Estimates for ideal, clean interfaces

Fm-3m PbSe(110) on Pnma CaTiO3(001)
functional: ML-estimated r2SCAN+rVV10
work of separation: 0.51 J/m^2

Fm-3m NiSi2(111) on I-42d SiO2(110)
functional: ML-estimated r2SCAN+rVV10
remark: this method failed a lab check: work of separation
work of separation: 1.7 J/m^2

VIr3 (100)/Sc5Ge3 (10-10) interface
functional: ML-estimated r2SCAN+rVV10
work of separation: 4.88 J/m^2

GdVO4 (110)/Ca3BiN (100) interface
functional: ML-estimated r2SCAN+rVV10
work of separation: 1.08 J/m^2

InGaSb2 (001) [zincblende (100)]/MgF2 (110) interface
functional: ML-estimated r2SCAN+rVV10
work of separation: 0.4 J/m^2

Mo5Si3 (101)/Y2C (0001) interface
functional: ML-estimated r2SCAN+rVV10
work of separation: 2.91 J/m^2

Fm-3m Rh(110) on Pm-3n Nb3Ge(110)
functional: ML-estimated r2SCAN+rVV10
work of separation: 5.8 J/m^2

LiTaO3 (11−20)/V (110) interface
functional: ML-estimated r2SCAN+rVV10
remark: this method failed a lab check: a work of adhesion's change between two substrates
work of separation: 2.83 J/m^2

Mg4Ta2O9 (0001)/Se (10-10) interface
functional: ML-estimated r2SCAN+rVV10
work of separation: 0.6 J/m^2

P63/m Nb3Se4(11-20) on Cmcm TiSi2(001)
functional: ML-estimated r2SCAN+rVV10
work of separation: 1 J/m^2

IrO2 (110)/Sn (100) interface
functional: ML-estimated r2SCAN+rVV10
remark: this method has passed no lab check, and failed one on pairs that react
work of separation: 2.16 J/m^2

Li-terminated LiAlO2 (101)/Pd (001) interface
functional: ML-estimated r2SCAN+rVV10
remark: this method failed a lab check: a work of adhesion's change between two substrates
work of separation: 0.85 J/m^2

PdHg (110)/TaNi3 (100) interface
functional: ML-estimated r2SCAN+rVV10
work of separation: 3.21 J/m^2

Cmcm CrB(111) on Pnma Ni3B(001)
functional: ML-estimated r2SCAN+rVV10
work of separation: 4.88 J/m^2

R3c BiAlO3(11-20) on Fm-3m Mg2Ge(110)
functional: ML-estimated r2SCAN+rVV10
work of separation: 1.88 J/m^2

PdSi (111)/Mg (0001) interface
functional: ML-estimated r2SCAN+rVV10
remark: this method has passed no lab check, and failed one on pairs that react
work of separation: 2.12 J/m^2

PdCoO2 (01-12)/Ti2O (01-11) interface
functional: ML-estimated r2SCAN+rVV10
work of separation: 3.51 J/m^2

BaAg5 (11-21)/FeSi (110) interface
functional: ML-estimated r2SCAN+rVV10
remark: this method failed a lab check: work of separation
work of separation: 2.07 J/m^2

P4/mmm MnAl(201) on P63/mmc Ta2GaC(0001)
functional: ML-estimated r2SCAN+rVV10
work of separation: 4.15 J/m^2

Al-terminated Ti3AlC2 (0001)/Al3Sc (111) interface
functional: ML-estimated r2SCAN+rVV10
remark: this method has passed no lab check, and failed one on pairs that react
work of separation: 2.39 J/m^2

P63/mmc Ti2InN(0001) on Pm-3m LaMg(110)
functional: ML-estimated r2SCAN+rVV10
work of separation: 2.7 J/m^2

NbSb2 (001)/GdAlO3 (100) interface
functional: ML-estimated r2SCAN+rVV10
remark: this method failed a lab check: work of separation
work of separation: 1.86 J/m^2

P213 CoSi(111) on P-3m1 Ti2O(0001)
functional: ML-estimated r2SCAN+rVV10
work of separation: 5.48 J/m^2

Rh(001) on CaO(110) (rock salt structure)
functional: ML-estimated r2SCAN+rVV10
remark: this method failed a lab check: a work of adhesion's change between two substrates
work of separation: 1.77 J/m^2

YAg (110)/TaN (11-20) (P-6m2) interface
functional: ML-estimated r2SCAN+rVV10
work of separation: 3.77 J/m^2

P-3m1 ZrSe2(0001) on Cmcm BaCu4S3(010)
functional: ML-estimated r2SCAN+rVV10
work of separation: 0.53 J/m^2

Pm-3m TiTc(100) on Fm-3m GeTe(111)
functional: ML-estimated r2SCAN+rVV10
remark: this method failed a lab check: work of separation
work of separation: 3.05 J/m^2

R-3 CaPdF6(01-12) on Fdd2 Ag2O3(010)
functional: ML-estimated r2SCAN+rVV10
work of separation: 0.82 J/m^2

P-3m1 Sc2C(0001) on Fdd2 Y3Ge5(001)
functional: ML-estimated r2SCAN+rVV10
work of separation: 2.74 J/m^2

ScAs (100)/CrB4 (100) interface
functional: ML-estimated r2SCAN+rVV10
work of separation: 3.07 J/m^2

Cd (0001)/MgGeP2 (110) interface
functional: ML-estimated r2SCAN+rVV10
remark: this method failed a lab check: work of separation
work of separation: 0.78 J/m^2

Pm-3m TiRe(110) on Fm-3m SrSe(100)
functional: ML-estimated r2SCAN+rVV10
remark: this method failed a lab check: work of separation
work of separation: 1.42 J/m^2